rhombohedral Hf3O15Pb5Ti2 (No. 160); ML-r2SCAN; predicted volume deformation potential of the minimum direct band gap 0.79 eV
monoclinic Ba2PtRh (No. 11); ML-r2SCAN; hyperbolic spectral bandwidth Δ(ħω) 0.000 eV